Values estimated by a neural network for possibly hypothetical materials (not simulated directly).

With ML-r2SCAN+rVV10, we obtain for Nd₂SrTe₄ (P2/m, No. 10) (temperature: 300) a mean lattice thermal conductivity with one isotope of each element at 300 K by the Boltzmann equation in r2SCAN of 3.1 W/(m K).
With ML-r2SCAN with HSE06's shift, we obtain for amorphous Se₆₅Ta₃₅ (remark: a learned potential made the glass; this method failed a lab check) an estimated Tauc gap of 2.1 eV.
Calculations on TiAl(101) on CaO(001) (rock salt structure) with ML-r2SCAN+rVV10 with HSE06 band edges yield an electron barrier of 1.6 eV.
Calculations on Be₂BaN₂ (Pmmn, No. 59) with ML-DFT-r2SCAN yield an estimated band gap of 1.6 eV.
Calculations on a (001)-oriented surface of ZrGaCN (P4/nmm, No. 129) with ML-DFT-r2SCAN yield a work function of 3.9 eV.
Calculations on Ga₁₆Sn₈CuPb₇ (P1, No. 1) with ML-HSEsol yield an estimated band gap of 0.0 eV.
With ML-DFT-r2SCAN, we obtain for CoSrAs₂ (Cmcm, No. 63) a bulk modulus of 74 GPa.
With ML-DFT-r2SCAN, we obtain for Y2Mn2B2C (C2/m) a bulk modulus of 116 GPa.